Values estimated by a neural network for possibly hypothetical materials (not simulated directly).

compound	theory	remark	interfacial cleavage energy [J/m²]
Mo(110) on top of KMgF3(110)	ML-r2SCAN+rVV10	this method failed a lab check	0.77